Surrogate-model predictions

ML-HSE gives Sr on Hf's site next to interstitial Cu in HfO2 (Pca21) an association energy for Sr_Hf^-2 + Cu_i^-1 ⇌ (Sr_Hf-Cu_i)^-3 (positive = bound) of 0.28 eV.